# Estimates from a network trained on simulations for known or invented materials

[ML-DFT-r2SCAN] ZrCuAuGa (No. 186): imaginary part of the dielectric constant at a wavelength of 633 nm = 20